Estimates, from a fitted model

For each compound: ML-estimated total thermal conductivity [W/(m K)]; ML-estimated Young modulus [GPa]; ML-estimated θ_D [kelvins]; ML-estimated formation enthalpy [eV/at.]; ML-estimated volume per atom [Å^3]
AuMo5 is 23, 250, 337, 0.09, 15.82
Cu5Ba3Ge9O26 is 2.6, 90, 368, -1.93, 13.61
NaNi4Bi12 is 8, 49, 144, -0.05, 25.8
TiMgSe3 is 1.2, 70, 264, -1.30, 21.9
Sc3GaTeO5 is 3.7, 140, 422, -3.06, 13.93
Bi2NaO6 is 5.1, 90, 291, -1.07, 13.84
Cs0.05Rb0.95I is 1.6, 13, 107, -1.71, 49.6
Ti0.2517Hf0.7552S2 is 3.6, 64, 249, -1.67, 21.5